Approximate values from a learned model for known or invented materials (not first-principles results):

ML-r2SCAN shifted to the HSE06 gap gives LuSb3O9 (Pnma) a 589 nm refractive index of 1.99.
ML-DFT (r2SCAN) predicts that CaZr<sub>2</sub>MoIn<sub>2</sub> (P4/mmm) has a minimum unscreened ħω_p over polarizations of 2.00 eV.
ML-DFT (r2SCAN) gives Sc<sub>6</sub>CuAl<sub>3</sub> (P2<sub>1</sub>/m) a width of the hyperbolic region of 0.000 eV.
ML-DFT (r2SCAN) predicts that Ag2VZr2F14 (Cmm2) has a C11 of 104 GPa.
ML-DFT (r2SCAN) gives ZrNiRh<sub>2</sub> (P4/mmm) a luminous transmittance T<sub>lum</sub> for a 10 nm thin film of 15.7 %.
ML-hybrid DFT (HSE06) predicts that Ba<sub>15</sub>Ti<sub>16</sub>SnO<sub>48</sub> (Cm) has a net spin moment of 0.000 μ_B/atom.
ML-r2SCAN shifted to the HSE06 gap predicts that RbK5F6 (C2/m) has a refractive index n (λ → ∞) of 1.396.
ML-DFT (r2SCAN) gives Ba<sub>3</sub>ZrInSb<sub>3</sub>O<sub>11</sub> (R-3m) a specific heat c<sub>v</sub> at 298 K of 0.341 J/g·K.
ML-r2SCAN+rVV10 predicts that Cs2Sr2Ga2Sb2O11 (P21/c) (at 300 K) has a κ<sub>ph</sub> with boundary scattering for 100 nm grains of 1.64 W/(m K).
ML-r2SCAN shifted to the HSE06 gap predicts that CaPO2Br (P21/m) has a refractive index n (λ → ∞) of 1.84.
ML-DFT (r2SCAN) predicts that ordered HfGe<sub>0.5</sub>Si<sub>1.5</sub> (C222<sub>1</sub>) has a characteristic Debye temperature Θ of 452 K.
ML-r2SCAN+rVV10 predicts that a neutral Br vacancy in Fr<sub>4</sub>CaBr<sub>6</sub> (R-3c) (Br-rich) has a defect formation energy (no ionic relaxation) of 4.08 eV.
ML-DFT (r2SCAN) predicts that Ca<sub>3</sub>W<sub>2</sub>C<sub>6</sub> (I4/mmm) has a lowest volume plasmon energy E<sub>p</sub> of 11.9 eV.
ML-DFT (r2SCAN) gives Cu<sub>3</sub>CrTe<sub>2</sub>S<sub>2</sub> (Cmm2) an energy of formation including the spin-orbit interaction of -0.33 eV/atom.
ML-r2SCAN+rVV10 predicts that Rb<sub>3</sub>MnTl<sub>3</sub>PdF<sub>14</sub> (Cm) has a density-of-states mass of conduction electrons of 6.0 m_e.
ML-DFT (r2SCAN) gives Sr2Au4In3La (P-4m2) a density of states at the Fermi level with spin-orbit coupling of 0.536 per eV per atom.
ML-r2SCAN+U and HSE06 predicts that BaZn<sub>3</sub>V<sub>2</sub>O<sub>8</sub>(OH)<sub>2</sub> (R-3m) has a position of the strongest infrared absorption band of 1759 cm^-1.
ML-r2SCAN+rVV10 gives CaMnS<sub>2</sub> (Pm) (T = 300 K) a heat-capacity-weighted anharmonic phonon linewidth as a percentage of frequency of 3.48.
ML-r2SCAN+rVV10 predicts that K<sub>2</sub>HfI<sub>6</sub> (C2/m) has an energy offset between the first and second valence bands of 0.026 eV.
ML-DD-r2SCANH with spin-orbit coupling predicts that Ac2MgTiO6 (P21/c) has a lowest direct band-to-band transition energy minus band gap in DD-r2SCANH of 0.015 eV.
ML-DFT (r2SCAN) gives Ba<sub>2</sub>RhAl<sub>2</sub> (C2/m) a minimum unscreened plasma frequency of 1.82 eV.
ML-DFT (r2SCAN) predicts that Er<sub>5</sub>RhPt<sub>4</sub> (P4/mmm) has a reflectance at the dip minimum of 24.8 %.
ML-DFT (r2SCAN) predicts that Bi2ZnZrO6 (Pba2) (at 300 K) has a volumetric heat capacity at constant volume of 2.41 MJ/(m³ K).
ML-r2SCAN + SOC predicts that Ba<sub>2</sub>TaGaO<sub>6</sub> (R-3m) has a valence-band spin splitting Δ<sub>v</sub> of 0.00 meV.